Approximate values from a learned model:

an ML model of a dielectric-dependent hybrid + SOC run on junction between La0.5Y0.5Al0.25Sc0.75O3 and KNbO3 on SrHfO3(001) (remark: this method failed a lab check) finished: conduction band offset of KNbO3 with respect to La0.5Y0.5Al0.25Sc0.75O3 = -3.16 eV
ML-r²SCAN run on SrYPd2Al4 (space group Amm2), (031) surface finished: work function = 3.56 eV